Learned estimates of DFT results (not calculations)

| compound | theory | remark | density [g/cm³] |
|---|---|---|---|
| amorphous Te$_{0.82}$Si$_{0.12}$Ti$_{0.06}$O$_{2}$ | ML-r²SCAN+rVV10 | a learned potential made the glass | 5.18 |
| amorphous Te$_{0.43}$Ge$_{0.3}$Sn$_{0.14}$Si$_{0.13}$O$_{2}$ | ML-r²SCAN+rVV10 | a learned potential made the glass | 4.86 |
| amorphous Co$_{0.64}$Ga$_{0.06}$P$_{0.3}$ | ML-r²SCAN | a learned potential made the glass | 7.61 |
| amorphous Hf$_{0.69}$W$_{0.13}$Y$_{0.11}$Ca$_{0.07}$O$_{2}$ | ML-r²SCAN+rVV10 | a learned potential made the glass | 8.09 |
| amorphous Ga60Sc40 oxide | ML-r²SCAN+rVV10 | a learned potential made the glass | 4.64 |
| amorphous Sb30Ge26Te44 | ML-r²SCAN+rVV10 | a learned potential made the glass | 5.75 |
| amorphous Fe$_{0.8}$Cr$_{0.03}$P$_{0.17}$ | ML-r²SCAN | a learned potential made the glass | 7.18 |
| amorphous Si$_{0.42}$Y$_{0.31}$Mg$_{0.27}$O$_{1.58}$ | ML-r²SCAN+rVV10 | a learned potential made the glass | 3.62 |
| amorphous hafnium scandium oxynitride (Sc/(Hf+Sc) = 0.46, N/(N+O) = 0.19) | ML-r²SCAN+rVV10 | a learned potential made the glass | 7.28 |
| amorphous Ge$_{0.15}$Sb$_{0.44}$Te$_{0.41}$ | ML-r²SCAN+rVV10 | a learned potential made the glass | 5.87 |
| amorphous Ge40In26Se34 | ML-r²SCAN+rVV10 | a learned potential made the glass | 5.48 |
| amorphous Hf$_{0.88}$Zn$_{0.12}$O$_{1.88}$ | ML-r²SCAN+rVV10 | a learned potential made the glass | 9.23 |
| amorphous Sb51As13Se27S9 | ML-r²SCAN+rVV10 | a learned potential made the glass | 5.39 |
| amorphous Si$_{0.56}$Hf$_{0.34}$B$_{0.1}$O$_{1.95}$ | ML-r²SCAN+rVV10 | a learned potential made the glass | 4.38 |
| amorphous Sn$_{0.07}$Ta$_{0.06}$Sb$_{0.05}$Se$_{0.82}$ | ML-r²SCAN+rVV10 | a learned potential made the glass | 4.80 |
| amorphous Co$_{0.69}$Zr$_{0.08}$Fe$_{0.07}$B$_{0.16}$ | ML-r²SCAN | a learned potential made the glass | 8.15 |